Surrogate-model predictions

With ML-HSE06, we obtain for one P atom in place of a host Si atom in the first coordination shell of Zr substituting for Si in β-Si3N4 an energy released by the reaction P_Si(-1) + Zr_Si(-1) → P_Si–Zr_Si(-2) of 0.77 eV.
With estimated HSE06, we obtain for one Mn atom in an interstitial position adjacent to the N monovacancy in bulk hexagonal BN a binding energy (positive if they attract) (Fermi level at mid-gap) of 3.04 eV.